Estimates, from a fitted model

Table. ML-estimated linear thermal expansion coefficient [ppm/K].
C2/c GaLiSe6Sn2 | 11
Cr3Ru | 9
P212121 Cu(ClO3)2 | 29
C3Mo2Nd2 | 7.5
Ba3SSe4 | 16
Li2Se7Sr5Te2Y2 | 16
FFeO3Si | 7.7
Ia-3d Fe3O12Si3Y2 | 6.4
Cd2LiO4 | 16
RuZr3 | 9
RbAs(HO2)2 | 27
ZnGe0.08Sn0.92P14 | 9
Lu1.9Yb0.1O3 | 7.7
AlMg2P2 | 11
Fm-3c Mn13Sm | 15
Pt0.19Ir0.81 | 6.7
DyTaS4 | 10
Zr3SnO8 | 6.2
Ti0.95Nb0.05 | 9
FGeN | 9
CCu2 | 13
FeK4LiS4 | 25
Fm-3m CeSb0.0374N0.8976 | 10
O8PrRbS2 | 19
Ca10N10PtSi2 | 12
Cl3Li7O2 | 27
VCo0.75Ni0.25Si | 10
Fe2.76Ga0.24O4 | 10
Os3S7Zn | 7.8
B2Bi2La2S6Se3 | 14
Zr0.4Sn0.6O2 | 3.8
BaTa2N4 | 7.6